Values estimated by a neural network for possibly hypothetical materials (not calculations).

When LaCu3BiAu3Se15 [P-1] is calculated with ML-r2SCAN and r2SCAN+rVV10, the ωLO,max is 264 cm^-1.
When NaScSe2 [R-3m, rhombohedral] is calculated with ML-DFT (r2SCAN), the ωLO,max is 301 cm^-1.
When MgSc4Ga4Ni3O16 [I-4m2, tetragonal] is calculated with ML-DFT (r2SCAN), the ωLO,max is 739 cm^-1.
When ScInF6 [R3m, rhombohedral] is calculated with ML-DFT (r2SCAN), the ωLO,max is 658 cm^-1.
We ran ML-r2SCAN and HSE06 on Dy3FeScS7 [P6_3, hexagonal] and found that its ωLO,max is 377 cm^-1.
When Sr2ScAlZn3Sn2O12 [R3m, rhombohedral] is calculated with ML-DFT (r2SCAN), the ωLO,max is 784 cm^-1.
When BaCaInSbTe5 [Imm2, orthorhombic] is calculated with ML-r2SCAN and r2SCAN+rVV10, the ωLO,max is 204 cm^-1.
We ran ML-DFT (r2SCAN) on ZnGaON [Pca2_1, orthorhombic] and found that its ωLO,max is 727 cm^-1.
We ran ML-r2SCAN and r2SCAN+rVV10 on Al4Cd3Ga8Sb12Se3 [P3m1] and found that its ωLO,max is 357 cm^-1.
We ran ML-DFT (r2SCAN) on LaPrTeO6 [P312, trigonal] and found that its ωLO,max is 696 cm^-1.
We ran ML-r2SCAN and r2SCAN+rVV10 on LiNdS2 [Pc, monoclinic] and found that its ωLO,max is 418 cm^-1.
We ran ML-DFT (r2SCAN) on ErTiSbO6 [P312] and found that its ωLO,max is 745 cm^-1.
When Sc2Si4CN6 [P2_1/c, monoclinic] is calculated with ML-DFT (r2SCAN), the ωLO,max is 1103 cm^-1.
We ran ML-r2SCAN+U and HSE06 on K2ScF5 [C2/m, monoclinic] and found that its ωLO,max is 601 cm^-1.
When La3TaO7 [C2221] is calculated with ML-DFT (r2SCAN), the ωLO,max is 776 cm^-1.
We ran ML-r2SCAN and HSE06 on FeS2O7 [P2_1/c, monoclinic] and found that its ωLO,max is 1341 cm^-1.
We ran ML-r2SCAN+rVV10 and r2SCAN on Sr3TeSe2 [P-3m1, trigonal] and found that its ωLO,max is 195 cm^-1.
We ran ML-r2SCAN+U and HSE06 on Y2FeSmO6 [R-3, rhombohedral] and found that its ωLO,max is 658 cm^-1.
We ran ML-DFT (r2SCAN) on Pb2InTaO6 [C2/m] and found that its ωLO,max is 743 cm^-1.
When AgAuAl2Te4 [I-4] is calculated with ML-r2SCAN and r2SCAN+rVV10, the ωLO,max is 324 cm^-1.
When FeWSe4 [P2_1/c, monoclinic] is calculated with ML-r2SCAN+U and HSE06, the ωLO,max is 312 cm^-1.
When SrInF6 [P-1, triclinic] is calculated with ML-r2SCAN and HSE06, the ωLO,max is 575 cm^-1.
When SrCaMnO3 [Cmcm, orthorhombic] is calculated with ML-r2SCAN+rVV10 and PBEsol+U, the ωLO,max is 622 cm^-1.
We ran ML-r2SCAN+U and HSE06 on FeAu2AlO4 [C2/m, monoclinic] and found that its ωLO,max is 733 cm^-1.
When Ca4As3O3(BO3)3(CO3) [P63] is calculated with ML-r2SCAN+U and HSE06, the ωLO,max is 1495 cm^-1.
When Cs2PbGe [Ibca, orthorhombic] is calculated with ML-DFT (r2SCAN), the ωLO,max is 195 cm^-1.
When RbCeTeSe [R3m, rhombohedral] is calculated with ML-r2SCAN and r2SCAN+rVV10, the ωLO,max is 176 cm^-1.
We ran ML-r2SCAN and HSE06 on ZnTaF6 [C2/m, monoclinic] and found that its ωLO,max is 647 cm^-1.
When LuRhF6 [R-3, rhombohedral] is calculated with ML-DFT (r2SCAN), the ωLO,max is 633 cm^-1.
When TiMn4Nb2Tl4SnO15 [P-1] is calculated with ML-r2SCAN+U and HSE06, the ωLO,max is 812 cm^-1.
When FrKTe4P3Au3 [P31m, trigonal] is calculated with ML-r2SCAN+rVV10 and r2SCAN, the ωLO,max is 417 cm^-1.
When LaHf2F11 [Pnma, orthorhombic] is calculated with ML-DFT (r2SCAN), the ωLO,max is 621 cm^-1.